{"formula": "Mg2HfO4", "sg": "#12", "case": "niobium-on-hafnium substitution", "xc": "ML-hybrid DFT (HSE06)", "remark": "further charges may be stable", "(0/+1) defect level above the top of the valence band [eV]": 3.40}
{"formula": "Ra4CuAsS3", "sg": "P-3m1", "case": "S vacancy", "xc": "ML-hybrid DFT (HSE06)", "remark": "further charges may be stable", "(0/+1) defect level above the top of the valence band [eV]": 1.15}
{"formula": "LaCuSe2", "sg": "#14", "case": "zirconium-on-lanthanum substitution", "xc": "ML-hybrid DFT (HSE06)", "remark": "further charges may be stable", "(0/+1) defect level above the top of the valence band [eV]": 1.37}
{"formula": "cubic Ca3AsN", "case": "yttrium-on-arsenic substitution", "xc": "ML-r²SCAN with HSE06 band edges", "remark": "further charges may be stable", "(0/+1) defect level above the top of the valence band [eV]": 0.71}
{"formula": "ZnIn2O4", "sg": "P4122", "case": "O vacancy", "xc": "ML-DD-RSH-CAM", "remark": "further charges may be stable", "(0/+1) defect level above the top of the valence band [eV]": 3.29}
{"formula": "ScSiSe3", "sg": "#148", "case": "chlorine-on-selenium substitution", "xc": "ML-hybrid DFT (HSE06)", "remark": "further charges may be stable", "(0/+1) defect level above the top of the valence band [eV]": 1.92}
{"formula": "SiC", "sg": "P63mc", "case": "B on Si's site", "xc": "ML-hybrid DFT (HSE06)", "remark": "further charges may be stable", "(0/+1) defect level above the top of the valence band [eV]": 0.09}
{"formula": "sulvanite-type copper tantalum telluride", "case": "magnesium-on-copper substitution", "xc": "ML-hybrid DFT (HSE06)", "remark": "further charges may be stable", "(0/+1) defect level above the top of the valence band [eV]": 1.23}
{"formula": "barium molybdate(VI)", "sg": "#88", "case": "interstitial oxygen", "xc": "ML-hybrid DFT (HSE06)", "remark": "further charges may be stable", "(0/+1) defect level above the top of the valence band [eV]": 1.16}
{"formula": "CaSeO4", "sg": "Cmcm", "case": "F on O's site", "xc": "ML-hybrid DFT (HSE06)", "remark": "further charges may be stable", "(0/+1) defect level above the top of the valence band [eV]": 2.67}
{"formula": "CuVO3", "sg": "#148", "case": "fluorine-on-oxygen substitution", "xc": "ML-r²SCAN with HSE06 band edges", "remark": "further charges may be stable", "(0/+1) defect level above the top of the valence band [eV]": 0.86}
{"formula": "Cu2SiTe3", "sg": "Cc", "case": "Co on Cu's site", "xc": "ML-r²SCAN+rVV10 with HSE06 band edges", "remark": "further charges may be stable", "(0/+1) defect level above the top of the valence band [eV]": 0.22}